Estimated by a model fitted to DFT

With ML-predicted HSE, we obtain for the phosphorus–tin complex (PHf–SnHf) in ferroelectric orthorhombic hafnium oxide (remark: shallow levels aren't counted) a (1+/1-) defect level above the top of the valence band of 4.21 eV.
With ML-predicted HSE, we obtain for the silicon–carbon complex (Si(N)–C(i)) in wurtzite gallium nitride (remark: shallow levels aren't counted) a (2+/1+) defect level above the top of the valence band of 0.65 eV.